Throughout this document, values are a machine-learned model's estimates of what the named functional would produce, not calculations or measurements. Some random noise has been added.

The value we adopt for the estimated r2SCAN+rVV10 separation energy per unit area (after relaxation, impurity kept on the side that minimizes the energy) of the TiN(001)/quartz-type SiO2(0001) interface with an amount of Cl equivalent to 0.42 ML (remark: this method failed a lab check: a work of adhesion's change between two substrates) is about 0.36 J/m2.
For the interface between Au(001) and SnO2(100) (rutile structure) containing 2.2e14 atoms/cm² of C (remark: this method failed a lab check: a work of adhesion's change between two substrates), the relaxed work of separation expected from estimated r2SCAN+rVV10 is about 0.3 J/m².
In the estimated r2SCAN description of Sn(100) in contact with Mo5Si3(101) (W5Si3 structure) across an interface containing 6.7 atoms of H per square nanometre (remark: not checked against measurements), the impurity-modified work of separation is about 1.2 J/m².
Within the estimated r2SCAN approximation, the relaxed work of separation (impurity left on the energetically preferred surface) for the NiAl(110)-on-Ni2B(112) (CuAl2 structure) interface carrying Cl at an areal density of 8.8 nm^-2 (remark: not checked against measurements) takes the value 0.7 J/m².
The predicted relaxed adhesion energy (work per area to split the interface, minimized over which surface keeps the impurity) for the Cu(111)/Zr-ended aluminium diboride-type ZrB2(0001) stack with 6.6 atoms/nm² of Ti between the layers (remark: this method has passed no lab check, and failed one on pairs that react), using estimated r2SCAN+rVV10, is 4.1 J/m².
Modelling the Be(0001)-on-NiSi2(110) (fluorite structure) interface carrying B at an areal density of 3.7 nm^-2 (remark: not checked against measurements) with estimated r2SCAN, one finds that the relaxed separation work (lower of the values for leaving the impurity on the film or on the substrate) is about 2.2 J/m².
As for Ta(110) in contact with In2O3(110) (bixbyite structure) across an interface containing 8.3e14 S atoms per square centimetre (remark: this method failed a lab check: a work of adhesion's change between two substrates), the separation energy per unit area (after relaxation, impurity kept on the side that minimizes the energy) with estimated r2SCAN+rVV10 comes out at 1.1 J/m².
The short answer is that the estimated r2SCAN relaxed adhesion energy (work per area to split the interface, minimized over which surface keeps the impurity) for W(110) in contact with anti-CdI2-type Nb2C(0001) across an interface containing 7.1e14 F atoms per square centimetre (remark: not checked against measurements) is 1.2 J/m2.
